Formula & Symmetry & System & Functional & Remark & Result \\
\hline
VLaS$_2$ & C2/c, #15 & - & ML-HSE06 & - & predicted band gap 0.49 eV \\
CsTaN2 & I-42d & - & ML-r2SCAN+rVV10 & - & predicted band gap 2.62 eV \\
distrontium silicide & P4/nmm, #129 & (001) face & ML-r2SCAN & - & work function 2.28 eV \\
Sc$_4$InSiN$_2$ & P$\bar{6}$m2, #187 & - & ML-PBEsol & - & shear modulus 83 GPa \\
a-Sn$_{0.4}$In$_{0.38}$Al$_{0.22}$O$_{1.7}$ & - & - & ML-r2SCAN+rVV10 & a learned potential made the glass & density 6.13 g/cm³ \\
CuAu31S16 & R-3m & Er on Au's site & ML-r2SCAN+rVV10 with HSE06 band edges & further charges may be stable; 4f levels left out & transition level above valence band (+1/0) 1.54 eV \\
a-Al$_{0.6}$Si$_{0.4}$O$_x$N$_y$ (N/(N+O) = 0.48) & - & - & ML-r2SCAN+rVV10 & a learned potential made the glass & formation energy -2.15 eV/atom \\
Tl$_3$AlO$_6$ & R$\bar{3}$, #148 & thallium interstitial & ML-r2SCAN with HSE06 band edges & further charges may be stable & transition level above valence band (+1/0) 1.35 eV \\
gallium vanadate & I4$_1$/a, #88 & - & ML-HSE06 & - & electronic permittivity 4.76 \\
GeIn2Br4 & Pbam & - & ML-HSEsol & - & formation energy -0.64 eV per atom \\
Sr$_6$Dy$_2$Ni$_{14}$Ge$_3$Sb$_{10}$ & P$\bar{4}$m2, #115 & (100) face & ML-r2SCAN & - & surface energy 0.92 J/m² \\
Pm-3m SrTiO3(110) on Pn-3m Cu2O(110) & - & - & ML-r2SCAN+rVV10 with HSE06 band edges & - & valence offset (film less substrate) -2.19 eV \\
Ba4MnP4 & P42/nmc & - & ML-r2SCAN+rVV10 & - & predicted band gap 0.00 eV \\
amorphous Si12As20Te61S7 & - & - & ML-r2SCAN+D3 & a learned potential made the glass & predicted gap without tail states 1.14 eV \\
Pm$\bar{3}$m TlCl(110) on a Fm$\bar{3}$m Cu(111) substrate & - & - & ML-r2SCAN+rVV10 & this method failed a lab check & work of separation 0.93 J/m² \\
RhBi$_2$ contact on CdS(000$\bar{1}$) & - & - & ML-r2SCAN & - & interface energy 0.53 J/m² \\
Rb(NH$_3$)$_2$I & C2/c, #15 & - & ML-r2SCAN+rVV10 & - & electron effective mass 0.39 electron masses \\
a-In$_{54}$Sb$_{16}$Se$_{30}$ & - & - & ML-r2SCAN+rVV10 & a learned potential made the glass & formation energy -0.29 eV/atom \\
Ga$_{0.375}$In$_{0.625}$Sb/In$_{0.125}$Al$_{0.75}$Ga$_{0.125}$Sb heterojunction on a (001) InP substrate & - & - & ML-HSE06+SOC & this method failed a lab check & electron barrier from the first layer into the second 0.31 eV \\
In(101)/PbI$_2$ monolayer & - & - & ML-r2SCAN+rVV10 & - & unrelaxed work of separation 0.26 J/m² \\
La$_3$LuBeS$_7$ & P6$_3$, #173 & - & ML-r2SCAN+D4 & - & shear modulus 32.5 GPa \\
Zr3AuS & Cmcm & - & ML-r2SCAN+rVV10 & - & predicted band gap 0.00 eV \\
amorphous In66Sb20W14 oxide & - & - & ML-r2SCAN+rVV10 & a learned potential made the glass & Young's modulus 95 GPa \\
β-AlGaO3/β-Al1.5In0.5O3 on β-Al1.25In0.25Ga0.5O3(010) & - & - & an ML model of a dielectric-dependent hybrid+SOC & this method failed a lab check & hole barrier from the first layer into the second 0.23 eV \\
Nb$_2$AuO$_2$F$_{16}$ & P$\bar{1}$, #2 & - & ML-r2SCAN+rVV10 and HSE06 & - & electronic permittivity 2.42 \\
a-Ga$_{16}$Ge$_{32}$S$_{48}$Sb$_4$ & - & - & ML-r2SCAN+D3 & a learned potential made the glass & formation energy -0.30 eV/atom \\
Cu(111) on Ti-terminated 312 MAX-structured Ti$_3$SiC$_2$(0001) & - & - & ML-r2SCAN+rVV10 & this method failed a lab check & work of separation 4.22 J/m² \\
lanthanum titanium trioxide & Pm$\bar{3}$m, #221 & neutral oxygen vacancy, O-rich chemical potentials & ML-r2SCAN & - & formation energy 6.44 eV \\
Ti$_4$GeB$_4$N & R$\bar{3}$m, #166 & - & ML-PBEsol & - & bulk modulus 225 GPa \\
C$_{11}$H$_{16}$N$_2$O$_2$SiW & P$\bar{1}$, #2 & - & ML-r2SCAN+rVV10 & - & predicted band gap 2.52 eV \\
monolayer HfS2 on Ni(100) & - & - & ML-r2SCAN+rVV10 with HSE06 band edges & this method failed a lab check & electron barrier 0.43 eV \\
Sb(0001) on delafossite-structured CuAlO$_2$(01$\bar{1}$2) & - & - & ML-r2SCAN+rVV10 & this method failed a lab check & work of separation 0.45 J/m² \\